{"compound": "film of bismuth(0001) on W-terminated ditungsten boride (001)", "method": "ML-r2SCAN+rVV10", "remark": "this method failed a lab check", "work of separation [J/m2]": 1.90}
{"compound": "film of tungsten(110) on lanthanum gallate (010)", "method": "ML-r2SCAN+rVV10", "remark": "this method failed a lab check", "work of separation [J/m2]": 2.95}
{"compound": "film of nickel(111) on molybdenum monoboride (110)", "method": "ML-r2SCAN+rVV10", "remark": "this method failed a lab check", "work of separation [J/m2]": 4.26}
{"compound": "film of titanium aluminide (101) on titanium nitride (001)", "method": "ML-r2SCAN+rVV10", "remark": "this method failed a lab check", "work of separation [J/m2]": 2.20}